Calculated results with some random noise added

Compound  Space group  System  Method  Remark  Result
BN  F-43m  C on the N site next to a vacant B site  approximate HSE06  C_N–v_B can rearrange into a lower defect  -1/-2 level below the conduction band minimum 3.29 eV
β-Ga2O3  C2/m  Zr-on-Ga substitution next to Cl substituting for O  approximate HSE06  the host may rearrange around Cl_O–Zr_Ga(0); at or just beyond a band edge in HSE06  +2/0 level relative to the VBM 4.43 eV
3C-SiC  F-43m  nearest-neighbour configuration of the H interstitial and a vacancy left by a missing C atom  approximate HSE06  the atom fills the vacancy  transition level above valence band (+3/+1) 1.62 eV
wurtzite AlN  -  C substituting for N next to the Mg-on-Al substitution  approximate HSE06  -  pair binding energy (C_N(-1) + Mg_Al(-1) → C_N–Mg_Al(-2)) -1.26 eV
monoclinic HfO2  -  complex of Lu at a Hf site and a S atom occupying an O site  approximate HSE06  a level of Lu_Hf–S_O may be missing  transition level above valence band (+3/+1) 1.57 eV
quartz-type GeO2  -  H interstitial next to an extra, interstitial H atom  approximate HSE06  -  E_B (neutral) 3.12 eV
wurtzite GaN  -  Cd substituting for Ga adjacent to a single N vacancy  approximate HSE06  -  binding energy (positive if they attract) (Cd_Ga(-1) + v_N(+1) → Cd_Ga–v_N(0)) 1.48 eV
theta-Al2O3  -  interstitial H beside Ga at an Al site  approximate HSE06  -  equilibrium binding energy at mid-gap 0.11 eV
low quartz (SiO2)  -  first-neighbour pair formed by a single C atom replacing O and Zr at a site normally held by Si  approximate HSE06  -  neutral complex dissociation energy -0.4 eV
Si  Fd-3m  Cl migration by the interstitial mechanism, diamond-cubic, charge +1  approximate HSE06  The program warned of excitonic_instability at the lowest form or on the highest hop, so an electronic state may not be the lowest; At the highest saddle the closed shell isn't the lowest electronic state  rate-limiting migration barrier (in all three dimensions) 2.16 eV
zinc-blende GaAs  F-43m  nearest-neighbor pair of a Sn_Ga substitution and substitutional sulfur on the arsenic sublattice  approximate HSE06  -  energy of the +2/0 transition below the conduction band bottom 0.01 eV
B3 AlAs  -  Si_Al-V_Al pair  approximate HSE06  Si_Al–v_Al can rearrange into a lower defect; v_Al can rearrange into a lower defect  pair binding energy for a Fermi level at the conduction band's bottom 1.06 eV
bixbyite In2O3  Ia-3  magnesium on the indium site paired with substitutional magnesium on the indium sublattice  approximate HSE06  -  complex binding energy with E_F at mid-gap 0.53 eV
m-ZrO2  -  vacancy on the O site beside Ti substituting for Zr  approximate HSE06  -  E(+2/+1) − E_VBM 3.16 eV
CuAu-I ordered InGaAs2  -  Te_As-V_Ga pair, an ordered alloy  approximate HSE06  v_Ga can rearrange into a lower defect  binding energy (positive if they attract) (Te_As(+1) + v_Ga(-3) → Te_As–v_Ga(-2)) 1.06 eV
HfSiO4  -  +3 state of N_int, zircon-type  approximate r2SCAN  -  diffusion barrier (in all three dimensions) 2.01 eV
Y3Al5O12  -  O-site S with an adjacent O vacancy [+2], garnet  approximate HSE06  -  migration barrier (in all three dimensions) 2.36 eV
bixbyite Sc2O3  -  +2 state of the Mn interstitial, unpaired electrons: 5  approximate r2SCAN  -  migration barrier (in all three dimensions) 0.55 eV
La2O3  P-3m1  vanadium migration by the interstitial mechanism, hexagonal, charge +5  approximate r2SCAN  The lowest form's or the saddle's largest moves, in the smaller cell and then in HSE06, add up to over 0.8 Å, so HSE06's value is less sure  migration barrier (within the (0 0 1) plane) 0.77 eV
bulk 2H-MoS2  -  first-neighbour pair formed by the Mo vacancy and Nb occupying one Mo site  approximate HSE06  -  energy of the 0/-1 transition above the valence band top 0.07 eV
rutile SnO2  P42/mnm  N_O-Ta_Sn pair  approximate HSE06  N_O–Ta_Sn(+6) may not be converged; the host may rearrange around N_O–Ta_Sn(+6); N_O(+5) can rearrange into a lower defect; N_O(+5) may not be converged; the host may rearrange around N_O(+5)  binding energy (attraction positive) for N_O(+5) + Ta_Sn(+1) → N_O–Ta_Sn(+6) -0.52 eV
WSe2  -  Fe_i [0], bulk 2H, unpaired electrons: 2  approximate r2SCAN  -  long-range migration barrier (within the (0 0 1) plane) 1.11 eV